# ML estimates for known or invented materials (not simulated directly)

[ML-r2SCAN] MnCd2C2 (space group P-1) (remark: without LO-TO splitting): highest-frequency Γ mode without LO–TO splitting = 1249 cm⁻¹